Estimates for ideal, clean interfaces

At the ML-estimated r2SCAN+rVV10 level, Ti₂C(100) on top of TmMg(100) shows a separation work of 2.4 J/m2.
At the ML-estimated r2SCAN+rVV10 level, P21/c TaON(100) on P42/nmc HfO2(001) shows a separation work of 3.2 J/m2.